A fitted model's guesses:

Ba3Al4Pd8Pt9 (P-31m) was studied in ML-r2SCAN meta-GGA, where its plasma frequency equals 2.98 eV. Within ML-r2SCAN meta-GGA, trigonal Sc2Au3In (P-3m1) is found to have a plasma frequency of 3.86 eV.